Machine-learning estimates, not calculations

[ML-estimated r²SCAN+rVV10] Fm-3m HfN(100) on Fm-3m Pt(111): ideal work of separation = 4.4 J m⁻²
[ML-estimated r²SCAN+rVV10] body-centered cubic Li(110)/orthorhombic AlTaO₄(010) junction (remark: this method failed a lab check: work of separation): ideal work of separation = 1.5 J m⁻²